crystal  space group  method  imaginary part of the interband dielectric function at 1.25 eV
BaMg₄Pd  Pmma  ML-r2SCAN  21
EuCu₂SnAs₃Pt  R3  ML-r2SCAN  18
Mg₃Sc₂SnIr  P4/nmm  ML-r2SCAN  25
PdCu₁₂Pt₃  P4/mmm  ML-r2SCAN  27
SrMg₃Ag  P2₁/m  ML-r2SCAN  27
Ba₂Mg₄BiGe₃  P4̄m2  ML-r2SCAN+rVV10  5.1
CaAuZnGa₂  Fmmm  ML-r2SCAN  25
Ca₃HfCu₁₈Pd₂₆  R3̄m  ML-r2SCAN  31
TiBSn  P4/nmm  ML-r2SCAN  23
PdPtSi  P6̄2m  ML-r2SCAN  25
AlZn₄Sn₃  P4/mmm  ML-r2SCAN  45
La₈NiP₈Pd₄Pt₃  P6̄m2  ML-r2SCAN  15
Ca₂Bi₃  Fdd2  ML-r2SCAN  29
SrCaCu₂As₂  P3̄m1  ML-r2SCAN  0.6
SrYPdZn  P-3m1  ML-r2SCAN  20
YScAg₄Au₄Se₆  Amm2  ML-r2SCAN  7
HfSnTe₄  P2/m  ML-r2SCAN+rVV10  12
Y₅CaMg₄  P4/mmm  ML-r2SCAN  22
SrY4Au5  P4/mmm  ML-r2SCAN  12
La2Ni4CuSi3  P-4m2  ML-r2SCAN  21
TaV  C2/m  ML-r2SCAN  35
Ba₂Pd₇Al₁₂  P6̄  ML-r2SCAN  29
NaLuPt₆Au₂B₂  P6/mmm  ML-r2SCAN  32
lanthanum nickel borocarbide (LaNi₂B₂C)  I4/mmm  ML-r2SCAN  15